{"formula": "interface of In0.0625Al0.1875Ga0.75Sb with AlSb on AlAs0.8125Sb0.1875(001)", "xc": "ML-HSE06 + spin-orbit coupling", "remark": "this method failed a lab check", "valence-band offset (In0.0625Al0.1875Ga0.75Sb minus AlSb) [eV]": 0.42}
{"formula": "interface of β-Ga2O3 with β-AlGaO3 on β-In0.5Ga1.5O3(001)", "xc": "an ML model of a dielectric-dependent hybrid + spin-orbit coupling", "remark": "this method failed a lab check", "valence-band offset (β-Ga2O3 minus β-AlGaO3) [eV]": 0.12}
{"formula": "NaTi7B4N4", "sg": "#44", "case": "neutral B vacancy, under boron-rich conditions", "xc": "ML-r²SCAN", "ΔE_f [eV]": 2.25}
{"formula": "LaAlSi", "sg": "I41md", "xc": "ML-r2SCAN+rVV10", "E_f [eV per atom]": -0.74}
{"formula": "melt-quenched amorphous 68.1Ta2O5-31.9SiO2 (mol%)", "xc": "ML-r2SCAN+rVV10", "remark": "a learned potential made the glass", "Young modulus [GPa]": 85}
{"formula": "Zn3MnTe4", "sg": "I-42m", "xc": "ML-r²SCAN", "remark": "without LO-TO splitting", "highest Γ-point phonon frequency [cm^-1]": 201}
{"formula": "melt-quenched amorphous 81.4Al2O3-9.8B2O3-4.9Li2O-3.9SiO2 (mol%)", "xc": "ML-r2SCAN with HSE06's shift", "remark": "a learned potential made the glass; this method failed a lab check", "estimated band gap energy by the Tauc method [eV]": 5.77}
{"formula": "body-centered cubic Ta(110) on top of orthorhombic P2O5(100)", "xc": "ML-r2SCAN+rVV10 with HSE06 band edges", "remark": "this method failed a lab check", "electron injection barrier [eV]": 1.47}
{"formula": "MgS0.1875Se0.8125/In0.1875Al0.75Ga0.0625As on InAs0.5625P0.4375(110)", "xc": "ML-HSE06 + spin-orbit coupling", "remark": "this method failed a lab check", "valence-band offset (MgS0.1875Se0.8125 minus In0.1875Al0.75Ga0.0625As) [eV]": -1.75}
{"formula": "TiGe2 on Ga2AsP(110)", "xc": "ML-r2SCAN with HSE06 band edges", "remark": "this method failed a lab check", "electron injection barrier [eV]": 0.98}
{"formula": "SrAs3", "sg": "P63/mmc", "case": "As migration by the vacancy mechanism, path: the easiest", "xc": "ML-r2SCAN on a learned potential's paths", "barrier height for migration [eV]": 0.35}
{"formula": "Er3AlC3", "sg": "Pmma", "case": "neutral Er vacancy, Er-rich", "xc": "ML-r²SCAN", "ΔE_f [eV]": 4.30}